Machine-learning estimates, not calculations

* monoclinic HfO2, interstitial Be and the V_O defect side by side: ML-predicted HSE06 energy gain upon v_O(0) + Be_i(0) → v_O–Be_i(0) 1.1 eV